Learned estimates of DFT results for known or invented materials (not simulated directly).

At the ML-r2SCAN+rVV10 level, monoclinic gold(III) chloride (C2/m, no. 12) shows a me* of 1.52 m_e. At the ML-r2SCAN+rVV10 level, monoclinic PdIBr (C2/m, no. 12) shows a predicted VBM–CBM gap of 0.72 eV. At the ML-r2SCAN meta-GGA level, SrMg5Cd3As14 (P-3m1) (remark: without LO-TO splitting) shows a top zone-centre optical mode of 293 cm⁻¹. At the ML-r2SCAN meta-GGA level, monoclinic ordered Al0.5Ga0.5AgTe0.5S1.5 (Cm, no. 8) (remark: without LO-TO splitting) shows a top zone-centre optical mode of 432 cm⁻¹.